# Approximate values from a learned model (not calculations)

Al₀.₉₃₇₅In₀.₀₆₂₅As/GaSb₀.₂₅As₀.₇₅ interface, coherently strained to (001)-oriented GaAs by ML-HSE06 + SOC (remark: this method failed a lab check) → conduction band lineup (GaAs₀.₇₅Sb₀.₂₅ measured from In₀.₀₆₂₅Al₀.₉₃₇₅As) -0.07 eV
Ga₀.₅In₀.₅P/AlAs interface, coherently strained to (001)-oriented In₀.₁₂₅Al₀.₈₇₅As by ML-HSE06 + SOC (remark: this method failed a lab check) → conduction band lineup (AlAs measured from In₀.₅Ga₀.₅P) 0.01 eV
Ga₀.₆₈₇₅In₀.₃₁₂₅As/In₀.₂₅Ga₀.₇₅As₀.₁₂₅P₀.₈₇₅ interface, coherently strained to (001)-oriented In₀.₂₅Ga₀.₇₅As by ML-HSE06 + SOC (remark: this method failed a lab check) → conduction band lineup (In₀.₂₅Ga₀.₇₅As₀.₁₂₅P₀.₈₇₅ measured from In₀.₃₁₂₅Ga₀.₆₈₇₅As) 0.51 eV
GaSb₀.₉₃₇₅As₀.₀₆₂₅/AlP interface, coherently strained to (001)-oriented AlAs₀.₃₇₅Sb₀.₆₂₅ by ML-HSE06 + SOC (remark: this method failed a lab check) → conduction band lineup (AlP measured from GaAs₀.₀₆₂₅Sb₀.₉₃₇₅) -0.53 eV
Ge₀.₀₉₃₇₅Si₀.₉₀₆₂₅/Si₀.₇₈₁₂₅Ge₀.₀₉₃₇₅Sn₀.₁₂₅ interface, coherently strained to (001)-oriented ZnSe by ML-HSE06 + SOC (remark: this method failed a lab check) → conduction band lineup (Si₀.₇₈₁₂₅Ge₀.₀₉₃₇₅Sn₀.₁₂₅ measured from Si₀.₉₀₆₂₅Ge₀.₀₉₃₇₅) 0.29 eV
Ga₀.₅₆₂₅In₀.₄₃₇₅As/Ge₀.₄₆₈₇₅Si₀.₅₃₁₂₅ interface, coherently strained to (001)-oriented GaAs by ML-HSE06 + SOC (remark: this method failed a lab check) → conduction band lineup (Si₀.₅₃₁₂₅Ge₀.₄₆₈₇₅ measured from In₀.₄₃₇₅Ga₀.₅₆₂₅As) 0.09 eV
GaAs/Mg₀.₃₁₂₅Hg₀.₆₈₇₅S interface, coherently strained to (001)-oriented ZnS by ML-HSE06 + SOC (remark: this method failed a lab check) → conduction band lineup (Hg₀.₆₈₇₅Mg₀.₃₁₂₅S measured from GaAs) -1.06 eV
Ga₀.₅In₀.₅As/AlSb₀.₆₈₇₅As₀.₃₁₂₅ interface, coherently strained to (110)-oriented InP by ML-HSE06 + SOC (remark: this method failed a lab check) → conduction band lineup (AlAs₀.₃₁₂₅Sb₀.₆₈₇₅ measured from In₀.₅Ga₀.₅As) 0.76 eV
Ge₀.₇₅Si₀.₂₅/Ge₀.₂₈₁₂₅Si₀.₇₁₈₇₅ interface, coherently strained to (001)-oriented InP by ML-HSE06 + SOC (remark: this method failed a lab check) → conduction band lineup (Si₀.₇₁₈₇₅Ge₀.₂₈₁₂₅ measured from Si₀.₂₅Ge₀.₇₅) -0.29 eV
Mg₀.₅Cd₀.₅Se/Ga₀.₅₆₂₅In₀.₄₃₇₅As interface, coherently strained to (001)-oriented In₀.₅Ga₀.₅As by ML-HSE06 + SOC (remark: this method failed a lab check) → conduction band lineup (In₀.₄₃₇₅Ga₀.₅₆₂₅As measured from Cd₀.₅Mg₀.₅Se) -0.44 eV
Al₀.₆₈₇₅In₀.₃₁₂₅N/Al₀.₆₂₅In₀.₃₇₅N interface, coherently strained to (0001)-oriented GaN by ML-HSE06 + SOC (remark: this method failed a lab check) → conduction band lineup (In₀.₃₇₅Al₀.₆₂₅N measured from In₀.₃₁₂₅Al₀.₆₈₇₅N) -0.18 eV
Ga₀.₁₈₇₅Al₀.₈₁₂₅As/Ge₀.₈₇₅Si₀.₁₂₅ interface, coherently strained to (110)-oriented In₀.₃₁₂₅Ga₀.₆₈₇₅P by ML-HSE06 + SOC (remark: this method failed a lab check) → conduction band lineup (Si₀.₁₂₅Ge₀.₈₇₅ measured from Al₀.₈₁₂₅Ga₀.₁₈₇₅As) -0.01 eV